Output of a DFT surrogate for real and hypothetical materials:

1. aluminum ruthenium oxide (Al3RuO6) (space group Pca21, No. 29): ML-DFT-r2SCAN bulk modulus 237 GPa
2. Ge2ON2 (space group C2/m, No. 12): ML-DFT-r2SCAN electron effective mass m* 0.28 m0
3. PbP2O6 (space group P21/c, No. 14), at 300 K: ML-DFT-r2SCAN κL (isotopically pure) 1.17 W/m·K
4. intermetallic Al2Sr6Au (space group Fm-3m, No. 225): ML-DFT-r2SCAN plasma frequency ωp 2.30 eV